Estimated by a model fitted to DFT

[ML-estimated r2SCAN+rVV10] Be(0001) on BaF2(111) (fluorite structure) (remark: this method failed a lab check: a work of adhesion's change between two substrates): interfacial work of separation = 0.56 J m-2
[ML-estimated r2SCAN+rVV10] In(101)/Ti6O(0001): interfacial work of separation = 2.8 J m-2
[ML-estimated r2SCAN+rVV10] Pa-3 MgSe2(100) on I-42d CdSnAs2(101): interfacial work of separation = 0.43 J m-2
[ML-estimated r2SCAN+rVV10] Ru5Si3(010)/ZrMo2(100): interfacial work of separation = 5.14 J m-2
[ML-estimated r2SCAN+rVV10] ZrB2(11-20)/GdTaO4(001) (remark: this method failed a lab check: work of separation): interfacial work of separation = 1.76 J m-2
[ML-estimated r2SCAN+rVV10] Cmcm HfGe2(010) on Cmcm TaB(010): interfacial work of separation = 4.17 J m-2
[ML-estimated r2SCAN+rVV10] Cu(110)/LiZnP(110) (remark: this method failed a lab check: work of separation): interfacial work of separation = 1.71 J m-2
[ML-estimated r2SCAN+rVV10] SmRh(110)/Sr2SnS4(100) (remark: this method failed a lab check: work of separation): interfacial work of separation = 1.4 J m-2
[ML-estimated r2SCAN+rVV10] P-3m1 PtSe2(0001) on I4/mcm CoSn2(101): interfacial work of separation = 0.61 J m-2
[ML-estimated r2SCAN+rVV10] Y3Ge4(001)/hexagonal GaN(0001)B (remark: this method failed a lab check: work of separation): interfacial work of separation = 2.85 J m-2
[ML-estimated r2SCAN+rVV10] P-3m1 CaI2(0001) on Pnma BaI2(001): interfacial work of separation = 0.14 J m-2
[ML-estimated r2SCAN+rVV10] NbP(001)/MgCu2(100): interfacial work of separation = 3.33 J m-2
[ML-estimated r2SCAN+rVV10] Pm-3m HoMg(100) on Fm-3m Rh(110): interfacial work of separation = 4.83 J m-2
[ML-estimated r2SCAN+rVV10] P-6m2 WC(10-10) on Pm-3m NbO(110): interfacial work of separation = 2.46 J m-2
[ML-estimated r2SCAN+rVV10] TiGe2(010)/NbRu(110): interfacial work of separation = 3.54 J m-2
[ML-estimated r2SCAN+rVV10] hexagonal C(0001)/In(110): interfacial work of separation = 0.3 J m-2
[ML-estimated r2SCAN+rVV10] ZrB12(111)/BaAgP(0001) (remark: this method failed a lab check: work of separation): interfacial work of separation = 1.33 J m-2
[ML-estimated r2SCAN+rVV10] TiSi(001)/LiNbO3(11-20) (remark: this method failed a lab check: work of separation): interfacial work of separation = 1.4 J m-2
[ML-estimated r2SCAN+rVV10] TaO2(101)/LaInO3(110) (remark: this method failed a lab check: work of separation): interfacial work of separation = 2.67 J m-2
[ML-estimated r2SCAN+rVV10] Sr(10-10)/HgIn(10-14): interfacial work of separation = 1.75 J m-2
[ML-estimated r2SCAN+rVV10] Fm-3m CeO2(111) on P-3m1 PtS2(0001): interfacial work of separation = 0.39 J m-2
[ML-estimated r2SCAN+rVV10] Ni3Ge(110)/FeSn(20-21): interfacial work of separation = 3.25 J m-2
[ML-estimated r2SCAN+rVV10] PbS(100)/Ba2CaWO6(001): interfacial work of separation = 1.12 J m-2
[ML-estimated r2SCAN+rVV10] Fddd TiSi2(111) on Pm-3m VIr3(100): interfacial work of separation = 4.68 J m-2
[ML-estimated r2SCAN+rVV10] Cu6Sn5(100)/Bi2Ru2O7(110): interfacial work of separation = 1.73 J m-2
[ML-estimated r2SCAN+rVV10] ThSe2(100)/PbSe(110): interfacial work of separation = 0.31 J m-2
[ML-estimated r2SCAN+rVV10] Fm-3m KI(100) on P63/mmc GaSe(0001): interfacial work of separation = 0.18 J m-2
[ML-estimated r2SCAN+rVV10] GeS(100)/HgI2(001): interfacial work of separation = 0.27 J m-2
[ML-estimated r2SCAN+rVV10] FeB(110)/W5Si3(110): interfacial work of separation = 4.34 J m-2
[ML-estimated r2SCAN+rVV10] V3S(110)/TaC(100): interfacial work of separation = 3.79 J m-2
[ML-estimated r2SCAN+rVV10] NdTe(100)/Ag2F(10-10): interfacial work of separation = 1.95 J m-2
[ML-estimated r2SCAN+rVV10] CuAu3(110)/Sb2AsS2(20-1) (remark: this method failed a lab check: work of separation): interfacial work of separation = 1.08 J m-2